Values estimated by a neural network (not first-principles results)

ML-r2SCAN with HSE06 band edges run on SnCu2BaS4 (P3121), F at the S position (F_S), at the allowed chemical potentials that minimize its formation energy (remark: further charges may be stable) finished: formation energy with Fermi level in mid gap = 1.52 eV
ML-DFT (r2SCAN) run on a-SiO2/(Be,Tm)Ox/a-HfO2 (Be:Tm = 50:50 in the interlayer) (remark: a learned potential made the glass; this method failed a lab check; the HfO2 is largely crystalline) finished: threshold shift = -0.133 V
ML-HSE06 on a learned potential's paths run on GeAs2Se4 (R-3m), Ge diffusion via vacancies, ion charge: 2, path: the easiest finished: migration barrier = 1.31 eV
ML-DFT (r2SCAN) run on AlIn on amorphous HfO2 (remark: a learned potential made the glass) finished: unrelaxed work of separation = 1.37 J/m²
ML-r2SCAN+rVV10 with HSE06 band edges run on BaTlBi (F-43m), K on Ba's site (remark: further charges may be stable) finished: transition level above valence band (0/-1) = 0.00 eV
ML-r2SCAN+rVV10 with HSE06 band edges run on λ-NdBO3 (101) with an orthorhombic ScAlN2 (100) [wurtzite (11-20)] overlayer (remark: 4f levels left out) finished: valence offset (film less substrate) = 2.51 eV
ML-r2SCAN+D3 run on Sb0.36S0.27Ge0.25Si0.08Se0.04 glass (remark: a learned potential made the glass) finished: formation energy = -0.10 eV/atom
ML-DFT (r2SCAN) run on Al (Fm-3m), dilute Te solute finished: heat of solution from its element = 1.79 eV